Estimates for ideal, clean interfaces

a Cd(0001) coating on SiO₂(100) (rutile type) was studied in ML-r²SCAN+rVV10 (remark: this method failed a lab check: a work of adhesion's change between two substrates), where its work of separation equals 0.35 J/m².

Within ML-r²SCAN+rVV10, ZrGe(001) (Pnma) on top of NiO(100) (Fm3̄m) (remark: this method failed a lab check: work of separation) is found to have a work of separation of 1.24 J/m².

TiSe(101̄0) (P6₃/mmc) on top of HfTe₂(0001) (P3̄m1) was studied in ML-r²SCAN+rVV10, where its work of separation equals 0.31 J/m².

Within ML-r²SCAN+rVV10, a Li(110) coating on orthorhombic perovskite-structured CaSnO₃(001) (remark: this method failed a lab check: a work of adhesion's change between two substrates) is found to have a work of separation of 3.05 J/m².

Within ML-r²SCAN+rVV10, Fm-3m Cu(110) on Pnma CuSbS2(001) (remark: this method failed a lab check: work of separation) is found to have a work of separation of 1.4 J/m².

Within ML-r²SCAN+rVV10, NiAl(110) (Pm3̄m) on top of BiSe₂(101̄) (C2/m) (remark: this method failed a lab check: work of separation) is found to have a work of separation of 1.53 J/m².

Nb₂Se₃(101̄) (P2₁/m) on top of TmAu(110) (Pm3̄m) was studied in ML-r²SCAN+rVV10, where its work of separation equals 1.83 J/m².

Cu₃Ge(001) (Pmmn) on top of V(110) (Im3̄m) was studied in ML-r²SCAN+rVV10, where its work of separation equals 3.81 J/m².

Within ML-r²SCAN+rVV10, K₃Bi(101̄0) (P6₃/mmc) on top of InSe(0001) (P6̄m2) is found to have a work of separation of 0.28 J/m².

Within ML-r²SCAN+rVV10, I4/mmm Ba2SnO4(001) on P63mc CuI(10-10) is found to have a work of separation of 0.58 J/m².

Fe₃O₄(110) (Fd3̄m) on top of LaLuO₃(100) (Pnma) was studied in ML-r²SCAN+rVV10 (remark: this method failed a lab check: work of separation), where its work of separation equals 2.45 J/m².

Cu(100) (Fm3̄m) on top of Sc₂C(101̄0) (P3̄m1) was studied in ML-r²SCAN+rVV10, where its work of separation equals 2.54 J/m².

Pb₂ZrTiO₆(100) (I4mm) [perovskite (110)] on top of GaAs(100) (F4̄3m) was studied in ML-r²SCAN+rVV10, where its work of separation equals 1.51 J/m².

Within ML-r²SCAN+rVV10, YGe(010) (Cmcm) on top of LaZn(110) (Pm3̄m) is found to have a work of separation of 1.9 J/m².

Within ML-r²SCAN+rVV10, Fm-3m ThO2(110) on I41/a SrMoO4(001) is found to have a work of separation of 1 J/m².

a Cr(110) coating on FeB-structured ZrSi(111) was studied in ML-r²SCAN+rVV10 (remark: this method has passed no lab check, and failed one on pairs that react), where its work of separation equals 3.43 J/m².

Within ML-r²SCAN+rVV10, Ni₃C(011̄2) (R3̄c) on top of SrGeTeO₆(0001) (P312) (remark: this method failed a lab check: work of separation) is found to have a work of separation of 1.24 J/m².

Within ML-r²SCAN+rVV10, Im-3m Fe(111) on Im-3m Na(110) is found to have a work of separation of 1.22 J/m².

Within ML-r²SCAN+rVV10, GeS(100) (Pnma) on top of GaSb(110) (F4̄3m) is found to have a work of separation of 0.29 J/m².

LaSb(100) (Fm3̄m) on top of TiRu(100) (Pm3̄m) was studied in ML-r²SCAN+rVV10, where its work of separation equals 2.57 J/m².

Al3Sc(111) on MgTiO3(10−14) (ilmenite structure) was studied in ML-r²SCAN+rVV10 (remark: this method failed a lab check: a work of adhesion's change between two substrates), where its work of separation equals 1.17 J/m².

P63/mmc CaIn2P2(10-10) on Pnnm InS(010) was studied in ML-r²SCAN+rVV10, where its work of separation equals 0.65 J/m².

Within ML-r²SCAN+rVV10, SiSe₂(010) (Ibam) on top of BaTiO₃(010) (Amm2) is found to have a work of separation of 0.29 J/m².

a Pb(111) coating on VSi-terminated A15-structured V₃Si(001) was studied in ML-r²SCAN+rVV10 (remark: this method has passed no lab check, and failed one on pairs that react), where its work of separation equals 2.09 J/m².

Cu₂GeTe₃(010) (Imm2) on top of Cu₂HgSiTe₄(001) (I4̄2m) was studied in ML-r²SCAN+rVV10 (remark: this method failed a lab check: work of separation), where its work of separation equals 0.38 J/m².

Cu₃Sn(001) (Pmmn) on top of CuInS₂(101) (I4̄2d) was studied in ML-r²SCAN+rVV10 (remark: this method failed a lab check: work of separation), where its work of separation equals 0.86 J/m².

SrWO₄(112) (I4₁/a) on top of NaYS₂(0001) (R3̄m) was studied in ML-r²SCAN+rVV10, where its work of separation equals 0.46 J/m².

TaN(101̄0) (P6̄2m) on top of CaCN₂(112̄0) (R3̄m) was studied in ML-r²SCAN+rVV10 (remark: this method failed a lab check: work of separation), where its work of separation equals 1.62 J/m².

Within ML-r²SCAN+rVV10, I4/mmm BaO2(110) on P42/mnm GeO2(100) is found to have a work of separation of 0.59 J/m².

Within ML-r²SCAN+rVV10, Pm-3m LiTl(100) on Pbcn Mo2C(111) is found to have a work of separation of 2.53 J/m².

Within ML-r²SCAN+rVV10, NiS(022̄1) (R3m) on top of AlInN₂(100) (Pmc2₁) [wurtzite (11-20)] (remark: this method failed a lab check: work of separation) is found to have a work of separation of 1.28 J/m².

AuSn(101̄1) (P6₃/mmc) on top of LaOF(101) (P4/nmm) was studied in ML-r²SCAN+rVV10 (remark: this method failed a lab check: work of separation), where its work of separation equals 0.66 J/m².